* cadmium tetraphosphide in P2<sub>1</sub>/c, Ga<sub>P</sub> defect: ML-DD-RSH-CAM (remark: further charges may be stable) transition level above valence band (0/-1) 0.1 eV
* Zr<sub>5</sub>Pb<sub>3</sub>–BeTe (110) interface: ML-r2SCAN interface energy 0.1 J/m²
* NiAl(110) on Ga2O3(0001) (corundum structure): ML-r²SCAN+rVV10 with HSE06 band edges electron barrier 0.9 eV
* AuSb<sub>2</sub>–AlGaAs<sub>2</sub> (110) interface: ML-r²SCAN with HSE06 band edges (remark: this method failed a lab check) electron barrier 1.0 eV
* amorphous Lu0.7Sc0.3O1.29N0.14 on Ga2AsP: ML-r²SCAN with hybrid band edges (remark: a learned potential made the glass; this method failed a lab check) electron barrier 1.5 eV
* Ce6NbPd3N7 in Fmm2: ML-r2SCAN shear modulus 59 GPa
* Cs<sub>3</sub>Fe<sub>2</sub>(PH<sub>3</sub>)(PH<sub>2</sub>)F<sub>8</sub> in P1: ML-HSE06 formation energy -1.8 eV per atom
* face-centered cubic gold, La as a dilute alloying solute: ML-r2SCAN heat of solution from its element -2.2 eV
* (112) DyTaN<sub>2</sub> surface in Pnma: ML-r2SCAN work function 3.6 eV
* amorphous Si63Al29Zr8 oxide: ML-r2SCAN (remark: a learned potential made the glass) static dielectric constant 5.4
* Mg<sub>6</sub>PdIn in P4/mmm, (In_Pd + Pd_In) defect complex, charge: 0: ML-r2SCAN energy to exchange two nearby atoms 0.3 eV
* AgPb2GaSe4 in P1: ML-GW (G0W0@HSE06) predicted band gap 1.8 eV
* (112) Ca<sub>3</sub>Hg<sub>4</sub> surface in I4/mmm: ML-r2SCAN surface energy 0.6 J/m²
* zinc hexathiohypodiphosphate in C2/m, N<sub>S</sub> defect, at the chemical potential limit most favorable to the defect: ML-r²SCAN+rVV10 with HSE06 band edges (remark: further charges may be stable) formation energy with Fermi level in mid gap 1.5 eV
* cubic CaS (100) on tetragonal Ba<sub>2</sub>CaWO<sub>6</sub> (112): ML-r²SCAN+rVV10 (remark: this method failed a lab check) work of separation 1.0 J/m²
* Ti<sub>4</sub>Li<sub>5</sub>Al in P4/mmm: ML-r2SCAN shear modulus 32 GPa
* ZrBi in P4/nmm: ML-r2SCAN predicted band gap 0.0 eV
* Pd (111) in contact with VSi<sub>2</sub> (0001): ML-r²SCAN+rVV10 (remark: this method failed a lab check) work of separation 4.5 J/m²
* Ta3Sr on amorphous HfSiO4: ML-r2SCAN (remark: a learned potential made the glass) unrelaxed work of separation 2.1 J/m²
* Hf in Pt at 500 K: ML-r2SCAN free energy of segregation to grain boundaries -0.1 eV
* Zr4MoSi3 in P4mm: ML-r2SCAN formation energy -0.7 eV per atom
* orthorhombic NdRhO<sub>3</sub> (011) contacted by cubic LaNi<sub>2</sub> (100): ML-r²SCAN+rVV10 with HSE06 band edges (remark: this method failed a lab check; 4f levels left out) electron barrier 0.7 eV
* AgC<sub>3</sub>O<sub>2</sub>N<sub>4</sub>H<sub>3</sub> in P-1: ML-r²SCAN and r²SCAN+rVV10 static dielectric constant 5.3
* RbIr<sub>3</sub>S<sub>6</sub> in Cmcm: ML-r2SCAN bulk modulus 43 GPa